Estimates from a network trained on simulations for known or invented materials.

SrSnTeO$_{6}$ in P312, #149, Ni$_{Sn}$ by ML-DD-RSH-CAM (remark: further charges may be stable) → ε(1−/0) − E$_{v}$ 3.23 eV